Estimates from a network trained on simulations:

Al<sub>2</sub>O<sub>3</sub> covered by PdTa, interfacial oxygen 7 nm⁻² by ML-DFT (r2SCAN) (remark: a learned potential made the glass; this method failed a lab check) => effective work function 4.97 eV
largely disordered NbTl on amorphous Al2O3 with 2 O/nm² between them by ML-DFT (r2SCAN) (remark: a learned potential made the glass; this method failed a lab check) => effective work function 4.22 eV